Surrogate-model predictions for possibly hypothetical materials (not calculations).

1. CaAg2Te2 (space group #62): ML-HSE06 with spin-orbit coupling where it matters, averaged at 300 K, over all directions HSE06 mean hole effective mass m_h* 0.45 m_e
2. Ba3S2Cl2 (space group C2/m): ML-r2SCAN+rVV10 m_h* 3.08 m_e
3. LaTeI (space group Pmmn): ML-r2SCAN+rVV10 m_h* 0.87 m_e
4. Cs4ThTe9Mo6Pt (space group #2): ML-DFT-r2SCAN m_h* 2.42 m_e
5. Mg3Al8Ga4N12 (space group P-6c2): ML-DFT-r2SCAN m_h* 1.02 m_e
6. M'-fergusonite holmium tantalate: ML-DFT-r2SCAN m_h* 2.19 m_e
7. AgNO2 (silver nitrite) (space group #44): ML-r2SCAN+rVV10 m_h* 1.48 m_e
8. Ca3Mg4Ni2F18 (space group #2): ML-DFT-r2SCAN m_h* 35 m_e
9. Fr2TlCsBr4 (space group #10): ML-r2SCAN+rVV10 m_h* 3.06 m_e
10. Na2Cr2SbS6 (space group C2/m): ML-r2SCAN+rVV10 m_h* 2.36 m_e
11. MgVTeO6 (space group #81): ML-DFT-r2SCAN m_h* 13.7 m_e
12. C15H18N4 (space group P-1): ML-r2SCAN, averaged at 300 K, over all directions average hole effective mass 8.7 m_e